Surrogate-model predictions

zincblende GaAs, Ag incorporated on the Ga sublattice paired with N incorporated on the As sublattice
functional: surrogate DFT-HSE06
E_bind (positive means attraction) for neutral pair from neutral constituents: 0.47 eV

HfZrO4 (Pc), Cu incorporated on the Zr sublattice paired with an interstitial F atom, an ordered alloy
functional: surrogate DFT-HSE06
E_bind (positive means attraction) for Cu_Zr (q = -2) + F_i (q = -1) ⇌ (Cu_Zr-F_i) (q = -3): 0.23 eV

hexagonal GaN, interstitial Be atom paired with an interstitial Li atom
functional: ML-DFT-HSE06
E_bind (positive means attraction) for neutral pair from neutral constituents: -0.13 eV

monoclinic HfO2 (P2_1/c), Ti incorporated on the Hf sublattice paired with an interstitial Cu atom
functional: ML-estimated DFT-HSE06
E_bind (positive means attraction) for Ti_Hf (q = 0) + Cu_i (q = +1) ⇌ (Ti_Hf-Cu_i) (q = +1): 0.41 eV

4H-SiC, vanadium incorporated on the C sublattice paired with Zn incorporated on the Si sublattice
functional: ML-predicted DFT-HSE06
E_bind (positive means attraction) for vanadium_C (q = +2) + Zn_Si (q = 0) ⇌ (vanadium_C-Zn_Si) (q = +2): 2.31 eV

α-Al2O3 (R-3c), As on O's site next to Na on Al's site
functional: ML-estimated DFT-HSE06
E_bind (positive means attraction) for As_O (q = +2) + Na_Al (q = -1) ⇌ (As_O-Na_Al) (q = +1): 4.18 eV

β-Ga2O3, Y incorporated on the Ga sublattice paired with an interstitial Ni atom
functional: estimated DFT-HSE06
E_bind (positive means attraction) for n-type limit, EF = Ec: 0.16 eV

wurtzite AlN (P63mc), Fe on Al's site next to Na on Al's site
functional: ML-predicted DFT-HSE06
E_bind (positive means attraction) for Fe_Al (q = -1) + Na_Al (q = -2) ⇌ (Fe_Al-Na_Al) (q = -3): -0.95 eV

quartz (SiO2) (P3_221), Ba incorporated on the Si sublattice paired with an interstitial H atom
functional: ML-DFT-HSE06
E_bind (positive means attraction) for Ba_Si (q = -2) + H_i (q = +1) ⇌ (Ba_Si-H_i) (q = -1): 3.94 eV

diamond cubic Si, Sn substitutional paired with an interstitial Fe atom
functional: estimated DFT-HSE06
E_bind (positive means attraction) for Sn_Si (q = 0) + Fe_i (q = 0) ⇌ (Sn_Si-Fe_i) (q = 0): -0.01 eV

α-quartz GeO2 (P3121), Br on O's site next to interstitial F
functional: estimated DFT-HSE06
E_bind (positive means attraction) for Br_O (q = +1) + F_i (q = +1) ⇌ (Br_O-F_i) (q = +2): -0.16 eV

monoclinic ZrO2, P incorporated on the Zr sublattice paired with Ta incorporated on the Zr sublattice
functional: ML-DFT-HSE06
E_bind (positive means attraction) for P_Zr (q = +1) + Ta_Zr (q = +1) ⇌ (P_Zr-Ta_Zr) (q = +2): 0.19 eV

bixbyite In2O3 (Ia-3), P incorporated on the O sublattice paired with Ti incorporated on the In sublattice
functional: ML-predicted DFT-HSE06
E_bind (positive means attraction) for EF = Ev + Eg/2: -0.48 eV

diamond-cubic Ge (Fd-3m), Zn on Ge's site next to interstitial Na
functional: estimated DFT-HSE06
E_bind (positive means attraction) for Zn_Ge (q = -2) + Na_i (q = +1) ⇌ (Zn_Ge-Na_i) (q = -1): 0.71 eV